Approximate values from a learned model for materials that may not exist:

Formula  Symmetry  System  Theory  Remark  Result
TiTaLa4  P2/m, monoclinic  -  ML-r2SCAN+rVV10  -  formation energy 0.18 eV per atom
a-ZrO2 with a largely disordered Be3Cr overlayer, interfacial oxygen 4.5 nm⁻²  -  -  ML-r2SCAN  a learned potential made the glass  unrelaxed work of separation 3.44 J/m²
La3Cu4  Cmcm, orthorhombic  neutral La vacancy, La-rich growth conditions  ML-r2SCAN  -  formation energy 2.03 eV
palladium ditelluride/1L lead iodide contact  -  -  ML-r2SCAN+rVV10 with HSE06 band edges  this method failed a lab check  electron barrier 0.51 eV
GeGaAlOx glass (Ge:Ga:Al = 45:29:26)  -  -  ML-r2SCAN  a learned potential made the glass  static dielectric constant 8.8
Si-Lu-O-N glass (cation ratio Si:Lu = 93:7, N/(N+O) = 0.05)  -  -  ML-r2SCAN  a learned potential made the glass  static dielectric constant 4.60
CsGaH3  C2/m, monoclinic  -  ML-r2SCAN  -  static dielectric constant 6.8
Rb2Li2TiSe4  P42/mcm, tetragonal  -  ML-r2SCAN and r2SCAN+rVV10  -  electronic permittivity 4.22
ordered Cs1.5K0.5ThSe3  C2/m, monoclinic  -  ML-HSE06  -  estimated band gap 3.14 eV
ordered Hf0.75Zr0.25Ta0.5Nb1.5Te  P4/mmm, tetragonal  -  ML-r2SCAN+rVV10, from the Fermi surface  -  mean plasma frequency 3.63 eV
HfTiN  I41md, tetragonal  -  ML-r2SCAN  -  estimated band gap 0.00 eV
zinc diphosphide (001) on top of ruthenium diphosphide (101)  -  -  ML-r2SCAN+rVV10 with HSE06 band edges  -  valence offset (film less substrate) -0.54 eV